# Predictions of a model fitted to DFT for materials that may not exist

## amorphous Hf0.46Sc0.43Si0.11O0.766N0.679
ML-r²SCAN+rVV10 results
remark: a learned potential made the glass
mass density ρ_m: 6.83 g/cm3